Estimates, from a fitted model

# ML-estimated bulk modulus [GPa]; ML-estimated melting point [kelvin]; ML-estimated thermal conductivity [W/m·K]; ML-estimated polycrystalline shear modulus [GPa]
CaScTiNbO7 = 143, 1900, 1.8, 69
Ca3N [No. 187] = 32.9, 1200, 58, 12
Zr2.86I3.63Te0.37 = 34.3, 1400, 1.0, 18
LaAlCo3 = 104, 1400, 11, 39
RbPb2F5 [No. 140] = 29.4, 930, 0.69, 16
Eu5Ru2I12 = 20.3, 930, 0.8, 10
GdHgI5 = 13.9, 730, 0.48, 7.1
Re3P = 323, 2400, 20, 140
CeRuAl5 = 105, 1700, 13, 64
Ce2IrAl8 = 92, 1700, 10, 58
GdPt0.09Pd2.91B0.44 [Pm-3m] = 147, 1600, 16, 49
Te2InV3 [No. 194] = 65, 1500, 2.7, 39
SrLa2O4 = 91, 2300, 1.9, 48
Sm3Al2O9 = 178, 2100, 3.9, 90
VHO2 = 131, 1500, 8, 68
Ga50N2 = 62, 450, 27, 30